Estimates for ideal, clean interfaces

Pm-3m ScPt3(111) on Pm-3m ScPd3(111) by estimated r²SCAN+rVV10 → work per unit area to separate the interface into two free surfaces 4.23 J/m²
HoS (100) (Fm-3m) on GeSb2Te4 (0001) (R-3m) by estimated r²SCAN+rVV10 (remark: this method failed a lab check: work of separation) → work per unit area to separate the interface into two free surfaces 0.73 J/m²